Surrogate-model predictions

- ZrAl3(001) grown on NaYS2(0001): surrogate r²SCAN+rVV10 (remark: this method failed a lab check: work of separation) work of separation (WoS) 0.29 J m⁻²
- Rh(111) in contact with LiYF4(112) (scheelite type): surrogate r²SCAN+rVV10 (remark: this method failed a lab check: a work of adhesion's change between two substrates) interfacial cleavage energy 0.59 J m⁻²
- cubic ZrO2(110) grown on BiOCl(001): surrogate r²SCAN+rVV10 work of separation (WoS) 0.37 J m⁻²
- TaGe2(10-10) grown on Ta(110): surrogate r²SCAN+rVV10 work of separation (WoS) 4.07 J m⁻²